Crystal	Symmetry	Method	Remark	Result
amorphous B0.5Fe0.5O0.91N0.39 on GaN	-	ML-r2SCAN with hybrid band edges	a learned potential made the glass; this method failed a lab check	ΔEc (insulator relative to the semiconductor) 2.0 eV
AgO6PaW	R3	ML-DFT-r2SCAN	-	elastic shear modulus 35 GPa